{"formula": "Cu7SbO16", "sg": "Cm", "xc": "ML-PBE0", "estimated electronic band gap [eV]": 2.3}
{"formula": "calcium beryllium tin arsenide (CaBeSn2As4)", "sg": "I-42m", "xc": "ML-DFT-HSE06", "estimated electronic band gap [eV]": 0.4}
{"formula": "KCs2B6O10Br", "sg": "Cm", "xc": "ML-DFT-HSE06", "estimated electronic band gap [eV]": 6.4}
{"formula": "C12H12Cl4O2S", "sg": "P-1", "xc": "ML-DFT-HSE06", "estimated electronic band gap [eV]": 4.5}
{"formula": "Zn2Mg2SiGeSe8", "sg": "C2/c", "xc": "ML-DFT-HSE06", "estimated electronic band gap [eV]": 1.6}
{"formula": "manganese iron hydride (MnFeH5)", "sg": "Pca21", "xc": "ML-DFT-HSE06", "estimated electronic band gap [eV]": 2.2}
{"formula": "GaCr2RuS6", "sg": "Pna21", "xc": "ML-DFT-HSE06", "estimated electronic band gap [eV]": 1.4}
{"formula": "Hg2Mg2ZnTe5", "sg": "I-4m2", "xc": "ML-G0W0@HSE06 with spin-orbit coupling", "estimated electronic band gap [eV]": 1.5}
{"formula": "MnGeS4", "sg": "C2/m", "xc": "ML-DFT-HSE06", "estimated electronic band gap [eV]": 1.0}
{"formula": "Ba4AsN", "sg": "R-3", "xc": "ML-DFT-HSE06", "estimated electronic band gap [eV]": 0.0}
{"formula": "zinc gallium fluoride (ZnGaF5)", "sg": "P-1", "xc": "ML-DD-r2SCANH with spin-orbit coupling", "estimated electronic band gap [eV]": 10.2}
{"formula": "barium strontium beryllium silicide (Ba2Sr2Be4Si19)", "sg": "I-43m", "xc": "ML-DFT-HSE06", "estimated electronic band gap [eV]": 0.6}